ML estimates

[ML-DFT (r2SCAN)] TiV4W (space group #6): ε2^inter(2 eV) = 27
[ML-r²SCAN+U] InPdVF6 (space group #149): phonon free energy Fph(1000 K) = -348 meV per atom
[ML-DFT (r2SCAN)] Li7CuTe2O10 (space group #2): optical polarizability = 21 Å³ per formula unit
[ML-r²SCAN + spin-orbit coupling] C15F10N4O2 (space group #2): r2SCAN gap with SOC = 1.9 eV
[ML-DFT (r2SCAN)] Sc2TiGaN (space group #123): real permittivity ε′ at 633 nm = 11
[ML-r²SCAN+rVV10 with HSE06 band edges] I41/amd ZrSiO4 (110) covered by P63/mmc Tc (0001) (remark: this method failed a lab check): barrier height ΦBp = 4.7 eV
[ML-r²SCAN + spin-orbit coupling] NaCaScCl6 (space group P-31c): spin splitting ΔCB = 0 meV
[ML-hybrid DFT (HSE06)] TbOI (space group P4/nmm): sub-bandgap reflectance = 0.12
[ML-r²SCAN shifted to the HSE06 gap] neodymium phosphate (NdPO4) (space group #141): α_dir(589 nm) = 0 per μm
[ML-DFT (r2SCAN)] Sr4In6O12S (space group #2), at a temperature of 300 K: thermal diffusivity α (lattice only) = 1.5 mm²/s
[ML-r²SCAN+rVV10] CuAu (101)/B-terminated TaB2 (0001) (aluminium diboride structure) interface (remark: this method failed a lab check): adhesion energy Wad (capped at twice the metal's surface energy) = 2.6 J m-2
[ML-DFT (r2SCAN)] V5AuRu2 (space group #139): incompressibility K = 208 GPa
[ML-DFT (r2SCAN)] Sc5TePd9Pt (space group #187): lowest bulk plasmon energy = 10 eV
[ML-DFT (r2SCAN)] Sr3Pd4Sn2Si2 (space group #47): volume-specific absorption cross-section σ_abs/V of a small sphere in H₂O (400–700 nm) = 27 μm²/μm³
[ML-DFT (r2SCAN)] Fe5GaZn6 (space group Immm): total DOS at the Fermi energy = 0.33 per eV per atom
[ML-DFT (r2SCAN)] Ba3HfI10 (space group #63): density = 5.1 g/cc
[ML-r²SCAN+rVV10 shifted to the HSE06 gap] CaSiTe3 (space group #2): direct absorption edge (α = 10 μm⁻¹) = 2.4 eV
[ML-r²SCAN+U and HSE06] Zn2Cr10InAuS18 (space group I-4m2): largest electromechanical coupling k_t² = 0.1 %
[ML-DFT (r2SCAN)] Cs3BaLa4N3O16 (space group P21/m): transverse wave speed cT = 2.2 km/s
[ML-DFT (r2SCAN)] KAs3O8 (space group #12): ionic dielectric constant = 6
[ML-DFT (r2SCAN)] La2Bi2O7 (space group #4), at a temperature of 300 K: lattice thermal conductivity κL = 1.4 W m-1 K-1
[ML-DFT (r2SCAN)] barium calcium carbonate (BaCa(CO3)2) (space group #26): highest e31,f under substrate clamping = 0.24 C m⁻²
[ML-DFT (r2SCAN)] distrontium silicide (Sr2Si) (space group #225), at a temperature of 300 K: upper cut-off frequency enclosing 90% of the integrated spectral thermal conductivity κ(ω) = 113 cm^-1
[ML-DFT (r2SCAN)] HfAgAuGa (space group #216): 44 component of the elastic stiffness tensor in Voigt notation = 48 GPa